compound  space group  case  method  remark  result
Zr2TeO6  C2  temperature: 300  ML-DFT-r2SCAN  -  isotopically pure average lattice thermal conductivity at 300 K (r2SCAN, BTE) 3.05 W/mK
SrNbO4  P-1  -  ML-DFT-r2SCAN  -  ε_elec from r2SCAN 3.61
Bi2CoO6Ti  P21/c  -  ML-r2SCAN+U  -  formation energy per atom -1.92 eV atom⁻¹
amorphous In75P25 oxide  -  -  ML-r2SCAN+rVV10  a learned potential made the glass  density 5.80 g cm⁻³
SrHfO3/Y0.5Bi0.5Sc0.25In0.75O3 heterojunction, (001) orientation, at the in-plane lattice constant of SrHfO3  -  -  an ML model of a dielectric-dependent hybrid + spin-orbit coupling  this method failed a lab check  conduction band offset of Y0.5Bi0.5Sc0.25In0.75O3 with respect to SrHfO3 -1.00 eV
Fe4O15Sr6Tb2  P2/c  -  ML-DFT-r2SCAN  -  modulus of rigidity (G) 52 GPa
GaSb/In0.8125Al0.1875As on AlP0.5Sb0.5(110)  -  -  ML-HSE06 + spin-orbit coupling  this method failed a lab check  conduction band offset of In0.8125Al0.1875As with respect to GaSb -0.46 eV
Hf  P6/mmm  dilute Sn solute  ML-DFT-r2SCAN  -  solution enthalpy referenced to the pure solute element -0.74 eV
BaS2SeZr (401)  P4/mbm  -  ML-r2SCAN+rVV10  -  valence band maximum below the vacuum level 5.59 eV
I41/amd Mg2NF(001) on I4/mmm Sr2TiO4(001)  -  -  ML-r2SCAN+rVV10 with HSE06 band edges  -  valence band offset of Mg2NF with respect to Sr2TiO4 1.44 eV
AgCuLiS4U  Pm  -  ML-r2SCAN+rVV10  -  isotopically pure average lattice thermal conductivity at 300 K (r2SCAN, BTE) 1.22 W/mK
BaO(100)/RbNdS2(10-11) interface  -  -  ML-r2SCAN+rVV10 with HSE06 band edges  4f levels left out  valence band offset of BaO with respect to RbNdS2 1.39 eV
film of LaCu2(0001) on NiO(100)  -  -  ML-r2SCAN+rVV10  this method failed a lab check  work per unit area to separate the interface into two free surfaces 2.09 J m⁻²
Cd2MoO6Pd  P21/m  -  ML-r2SCAN+rVV10  -  estimated VBM–CBM gap 0.99 eV
TiAl(101)/thortveitite-structured Y2Si2O7(111)  -  -  ML-r2SCAN+rVV10 with HSE06 band edges  -  Schottky barrier height for electrons 1.83 eV
a-La-Hf-Nb-O (cation ratio La:Hf:Nb = 63:25:12)  -  -  ML-r2SCAN+rVV10  a learned potential made the glass  density 6.80 g cm⁻³
BiCl6Lu (100)  Amm2  -  ML-DFT-r2SCAN  -  valence band maximum below the vacuum level 8.11 eV
Zn3HgTe4  R3m  interstitial Te  ML-DFT-HSE06  further charges may be stable  E(+1/0) - E_VBM 0.21 eV
In7Te2PbW8O14  C2/m  -  ML-DFT-r2SCAN  -  estimated VBM–CBM gap 0.00 eV
La2Cu2MgN2S2  I4/mmm  (001) surface, from the bulk band edges  ML-DFT-HSE06  -  valence band maximum below the vacuum level 5.00 eV
V(110)/fluorite-structured ThO2(111)  -  -  ML-r2SCAN+rVV10  this method failed a lab check  reversible work per unit area to separate the interface into two free surfaces 1.87 J m⁻²
a-Sn-Si-In-O (cation ratio Sn:Si:In = 59:26:15)  -  -  ML-r2SCAN+rVV10  a learned potential made the glass  ΔEf -2.03 eV atom⁻¹
AuInTe  Immm  -  ML-DFT-HSE06  -  estimated VBM–CBM gap 0.00 eV
V5ZnGeC3  P-1  -  ML-DFT-r2SCAN  -  bulk modulus B0 193 GPa